Estimates from a network trained on simulations for materials that may not exist (not simulated directly).

crystal, functional, remark, Schottky barrier height for electrons [eV]
Pt2Ge on AlGaN2(10-10), ML-r2SCAN with HSE06 band edges, this method failed a lab check, 1.92
Nb3Te/ZnO(10-10) metal-semiconductor junction, ML-r2SCAN with HSE06 band edges, this method failed a lab check, -0.11
Nb3Pb/Ge(110) metal-semiconductor junction, ML-r2SCAN with HSE06 band edges, this method failed a lab check, 0.55
HfGa3/BAs(110) metal-semiconductor junction, ML-r2SCAN with HSE06 band edges, this method failed a lab check, 1.49
TaPt2/InP(001) metal-semiconductor junction, ML-r2SCAN with HSE06 band edges, this method failed a lab check, 0.40
ScZn on CdS(10-10), ML-r2SCAN with HSE06 band edges, this method failed a lab check, -0.02
MgGa2/BAs(001) metal-semiconductor junction, ML-r2SCAN with HSE06 band edges, this method failed a lab check, 1.21
V2AlC/AlN(0001) metal-semiconductor junction, ML-r2SCAN with HSE06 band edges, this method failed a lab check, 2.61
Mg5Ga2 on SiGe(001), ML-r2SCAN with HSE06 band edges, this method failed a lab check, 0.53
MoRh3 on InP(001), ML-r2SCAN with HSE06 band edges, this method failed a lab check, 0.43
Ni3Ge/β-Ga2O3(100) metal-semiconductor junction, ML-r2SCAN with HSE06 band edges, this method failed a lab check, 0.45
RuSb on Ge(110), ML-r2SCAN with HSE06 band edges, this method failed a lab check, 0.60
NbGe2/ZnO(10-10) metal-semiconductor junction, ML-r2SCAN with HSE06 band edges, this method failed a lab check, -0.09
TiCu2Al on Ge(001), ML-r2SCAN with HSE06 band edges, this method failed a lab check, 0.37
TiPdGe on 6H-SiC(0001), ML-r2SCAN with HSE06 band edges, this method failed a lab check, 0.81
Fe on diamond(111), ML-r2SCAN with HSE06 band edges, this method failed a lab check, 4.12